Estimated by a model fitted to DFT

## diamond cubic Si (Fd-3m), interstitial H next to interstitial Mn
ML-predicted DFT-HSE06 results
E<sub>bind</sub> (neutral pair from neutral constituents, > 0 is attractive): 2.22 eV

## CuAu-I ordered InGaAs<sub>2</sub>, pair made of manganese at the gallium position and boron at the indium position (MnGa–BIn), an ordered alloy
ML-predicted DFT-HSE06 results
E<sub>bind</sub> (B<sub>In</sub><sup>×</sup> + Mn<sub>Ga</sub><sup>×</sup> → (B<sub>In</sub>-Mn<sub>Ga</sub>)<sup>×</sup>, > 0 is attractive): 0.06 eV

## bixbyite In<sub>2</sub>O<sub>3</sub> (Ia-3), pair made of an interstitial copper atom and scandium at the indium position (Cu<sub>i</sub>–Sc<sub>In</sub>)
ML-DFT-HSE06 results
E<sub>bind</sub> (neutral pair from neutral constituents, > 0 is attractive): 0.28 eV

## cubic Y2O3 (Ia-3), Na on Y's site next to Se on O's site
ML-predicted DFT-HSE06 results
E<sub>bind</sub> (Na<sub>Y</sub>′′ + Se<sub>O</sub><sup>••</sup> → (Na<sub>Y</sub>-Se<sub>O</sub>)<sup>×</sup>, > 0 is attractive): 2.24 eV

## hafnon (HfSiO<sub>4</sub>), pair made of a vacant hafnium site and aluminum at the silicon position (VHf–AlSi)
ML-estimated DFT-HSE06 results
E<sub>bind</sub> (Al<sub>Si</sub>′ + Vac<sub>Hf</sub>′′ → (Al<sub>Si</sub>-Vac<sub>Hf</sub>)′′′, > 0 is attractive): -0.16 eV

## zinc-blende GaSb (F-43m), interstitial H next to interstitial Li
estimated DFT-HSE06 results
E<sub>bind</sub> (neutral pair from neutral constituents, > 0 is attractive): 1.23 eV

## wurtzite AlN, pair made of zirconium at the aluminum position and scandium at the aluminum position (ZrAl–ScAl)
ML-predicted DFT-HSE06 results
E<sub>bind</sub> (Sc<sub>Al</sub><sup>×</sup> + Zr<sub>Al</sub>′ → (Sc<sub>Al</sub>-Zr<sub>Al</sub>)′, > 0 is attractive): 0.58 eV

## wurtzite GaN, pair made of rhenium at the gallium position and cadmium at the gallium position (ReGa–CdGa)
ML-estimated DFT-HSE06 results
E<sub>bind</sub> (Cd<sub>Ga</sub>′ + Re<sub>Ga</sub><sup>•</sup> → (Cd<sub>Ga</sub>-Re<sub>Ga</sub>)<sup>×</sup>, > 0 is attractive): 0.71 eV

## zinc-blende InP (F-43m), pair made of scandium at the indium position and carbon at the phosphorus position (ScIn–CP)
ML-predicted DFT-HSE06 results
E<sub>bind</sub> (C<sub>P</sub>′ + Sc<sub>In</sub><sup>×</sup> + h⁺ → (C<sub>P</sub>-Sc<sub>In</sub>)<sup>×</sup>, > 0 is attractive): 0 eV

## CaF2 (Fm-3m), Ga on F's site next to interstitial H
ML-predicted DFT-HSE06 results
E<sub>bind</sub> (Ga<sub>F</sub><sup>••</sup> + H<sub>i</sub><sup>•</sup> → (Ga<sub>F</sub>-H<sub>i</sub>)<sup>•••</sup>, > 0 is attractive): 0.14 eV

## alpha-Al<sub>2</sub>O<sub>3</sub> (R-3c), pair made of an interstitial hydrogen atom and an interstitial chlorine atom (H<sub>i</sub>–Cl<sub>i</sub>)
ML-estimated DFT-HSE06 results
E<sub>bind</sub> (neutral pair from neutral constituents, > 0 is attractive): 3.25 eV

## monoclinic Ga<sub>2</sub>O<sub>3</sub>, pair made of fluorine at the oxygen position and carbon at the gallium position (FO–CGa)
ML-predicted DFT-HSE06 results
E<sub>bind</sub> (E<sub>F</sub> at midgap, > 0 is attractive): 0.42 eV

## monoclinic ZrO<sub>2</sub>, pair made of fluorine at the oxygen position and barium at the zirconium position (FO–BaZr)
surrogate DFT-HSE06 results
E<sub>bind</sub> (Ba<sub>Zr</sub><sup>×</sup> + F<sub>O</sub><sup>•</sup> → (Ba<sub>Zr</sub>-F<sub>O</sub>)<sup>•</sup>, > 0 is attractive): 0.61 eV

## ZrSiO4 (I41/amd), Cl on O's site next to F on O's site
ML-DFT-HSE06 results
E<sub>bind</sub> (Cl<sub>O</sub><sup>•</sup> + F<sub>O</sub>′ → (Cl<sub>O</sub>-F<sub>O</sub>)<sup>×</sup>, > 0 is attractive): 1.01 eV

## 4H-SiC (P63mc), C on Si's site next to Te on Si's site
ML-estimated DFT-HSE06 results
E<sub>bind</sub> (C<sub>Si</sub><sup>×</sup> + Te<sub>Si</sub><sup>×</sup> → (C<sub>Si</sub>-Te<sub>Si</sub>)<sup>×</sup>, > 0 is attractive): 0.68 eV

## cubic AlAs, pair made of an interstitial hydrogen atom and iodine at the arsenic position (H<sub>i</sub>–I<sub>As</sub>)
surrogate DFT-HSE06 results
E<sub>bind</sub> (neutral pair from neutral constituents, > 0 is attractive): 2.39 eV

## o-HfO<sub>2</sub> (Pca2<sub>1</sub>), pair made of tantalum at the hafnium position and phosphorus at the hafnium position (TaHf–PHf)
ML-DFT-HSE06 results
E<sub>bind</sub> (P<sub>Hf</sub>′′′ + Ta<sub>Hf</sub>′′′ → (P<sub>Hf</sub>-Ta<sub>Hf</sub>)′′′′′′, > 0 is attractive): -0.4 eV

## wurtzite ZnO (P63mc), Be on Zn's site next to Na on Zn's site
surrogate DFT-HSE06 results
E<sub>bind</sub> (Be<sub>Zn</sub><sup>•</sup> + Na<sub>Zn</sub>′ → (Be<sub>Zn</sub>-Na<sub>Zn</sub>)<sup>×</sup>, > 0 is attractive): 0.87 eV

## 2H-WS2 (P63/mmc), Nb on W's site next to Ti on W's site
surrogate DFT-HSE06 results
E<sub>bind</sub> (E<sub>F</sub> at midgap, > 0 is attractive): -0.71 eV

## Cu2O (Pn-3m), Be on Cu's site next to interstitial Co
surrogate DFT-HSE06 results
E<sub>bind</sub> (Be<sub>Cu</sub><sup>×</sup> + Co<sub>i</sub><sup>×</sup> → (Be<sub>Cu</sub>-Co<sub>i</sub>)<sup>×</sup>, > 0 is attractive): 1.02 eV

## cubic BN, pair made of an interstitial nickel atom and an interstitial lithium atom (Ni<sub>i</sub>–Li<sub>i</sub>)
surrogate DFT-HSE06 results
E<sub>bind</sub> (Li<sub>i</sub><sup>•</sup> + Ni<sub>i</sub>′ → (Li<sub>i</sub>-Ni<sub>i</sub>)<sup>×</sup>, > 0 is attractive): 1.87 eV

## zinc-blende GaAs, pair made of an interstitial lithium atom and manganese at the gallium position (Li<sub>i</sub>–Mn<sub>Ga</sub>)
ML-estimated DFT-HSE06 results
E<sub>bind</sub> (E<sub>F</sub> at the VBM, > 0 is attractive): 0.06 eV

## α-quartz SiO<sub>2</sub> (P3<sub>2</sub>21), pair made of antimony at the silicon position and sodium at the silicon position (SbSi–NaSi)
ML-DFT-HSE06 results
E<sub>bind</sub> (Na<sub>Si</sub>′′′ + Sb<sub>Si</sub><sup>•</sup> → (Na<sub>Si</sub>-Sb<sub>Si</sub>)′′, > 0 is attractive): 3 eV

## HfZrO<sub>4</sub> (Pc), pair made of a vacant oxygen site and iron at the hafnium position (VO–FeHf), an ordered alloy
surrogate DFT-HSE06 results
E<sub>bind</sub> (Fe<sub>Hf</sub>′′ + Vac<sub>O</sub>′ → (Fe<sub>Hf</sub>-Vac<sub>O</sub>)′′′, > 0 is attractive): 0.69 eV